Approximate values from a learned model for materials that may not exist:

At the ML-DFT-r2SCAN level, melt-quenched amorphous Zr–P–K–O (17.3 at.% Zr, 10.1 at.% P, 8.6 at.% K and 64 at.% O) (remark: a learned potential made the glass) shows a total dielectric constant (electronic + ionic) of 12.
At the ML-r2SCAN+U and HSE06 level, CrTiMnO6 (space group P42nm) shows a high-frequency dielectric constant of 8.
According to ML-DFT-r2SCAN, a dilute Co dopant in cubic elemental gallium (Ga) (space group Fm-3m) has a solution enthalpy referenced to the pure solute element of 0.2 eV.
At the ML-DFT-r2SCAN level, monoclinic Dy2MgHfO6 (space group C2/c) shows a high-frequency dielectric constant of 3.9.
At the ML-DFT-r2SCAN level, Ga and Sr on each other's sites in SrGa2O4 (space group Fd-3m) (charge: 0) shows an energy cost of swapping two nearby atoms of 1.3 eV.
At the ML-r2SCAN+rVV10 level, Sm9Y9Cr3Sb5S3O5 (space group P1) (remark: without LO-TO splitting) shows a top zone-centre optical mode of 423 cm⁻¹.
According to ML-DFT-r2SCAN, monoclinic Mg3Ta2O8 (space group C2/m) (absolute temperature 300 K) has an isotope-pure lattice thermal conductivity (LTC) of 10 W/(m·K).
At the ML-DFT-HSE06 level, rhombohedral Ba4ScRe2O12 (space group R-3m) shows a formation energy of -2.6 eV atom⁻¹.
At the ML-DFT-r2SCAN level, AcAuO2 (space group P1) (at 300 K) shows an isotope-pure lattice thermal conductivity (LTC) of 4 W/(m·K).
At the ML-r2SCAN+rVV10 level, melt-quenched amorphous Ta–Si–Al–Ti–O (16.9 at.% Ta, 6.9 at.% Si, 5 at.% Al, 2.5 at.% Ti and 68.7 at.% O) (remark: a learned potential made the glass) shows a formation energy of -3.0 eV atom⁻¹.
According to ML-r2SCAN with HSE06 band edges, a Ga_Si center in monoclinic Cu2ZnSiSe2S2 (space group C2) (remark: further charges may be stable) has a (1+/0) level relative to the valence band maximum of 0.0 eV.
According to ML-r2SCAN+U+rVV10, trigonal LiTlMnBr6 (space group P312) has a formation energy of -1.0 eV atom⁻¹.